Estimated by a model fitted to DFT

Compound & Functional & Remark & Interface separation energy [J/m2] \\
\hline
fcc Au(100)/cubic antiperovskite K$_3$AuO(100) interface & ML-estimated r2SCAN+rVV10 & this method failed a lab check: work of separation & 0.99 \\